Estimates from a network trained on simulations for real and hypothetical materials.

We ran ML-hybrid DFT (HSE06) on the (010) surface plane of orthorhombic barium tantalum sulfide Ba$_2$Ta$_2$S$_7$ (Cmcm) (from the bulk band edges) and found that its E$_{vac}$ − E$_{VBM}$ is 6.27 eV.
We ran ML-r2SCAN+rVV10 on the Be_Si–Si_Be double antisite in orthorhombic BeSiO$_3$ (Pmma) (charge: 0) and found that its antisite pair formation energy (nearby sites) is 1.69 eV.
We ran ML-hybrid DFT (HSE06) on arsenic-site gallium (GaAs) in tetragonal tantalum cobalt arsenide Ta$_4$Co$_5$As$_5$ (I$\bar{4}$) (remark: further charges may be stable) and found that its (1+/0) defect level above the top of the valence band is 0.66 eV.
When Mo3Re2C (P4132) is calculated with ML-DFT (r2SCAN), the ΔE$_f$ is 0.03 eV per atom.
When non-crystalline FeTaP (atomic ratio Fe:Ta:P = 60:21:19) is calculated with ML-DFT (r2SCAN) (remark: a learned potential made the glass), the mass density is 9.94 g/cc.
We ran ML-r2SCAN+rVV10 on the (121) surface plane of tetragonal ordered GaSb$_{0.5}$P$_{0.5}$ (P4/m) and found that its E$_{vac}$ − E$_{VBM}$ is 4.97 eV.
We ran ML-r2SCAN+rVV10 on Re(0001) on V2O5(001) (shcherbinaite structure) (remark: this method failed a lab check) and found that its work of separation W$_{sep}$ is 1.58 J/m2.
When amorphous Ta38Nb33Ti29 oxide is calculated with ML-r2SCAN+rVV10 (remark: a learned potential made the glass), the elastic modulus is 88 GPa.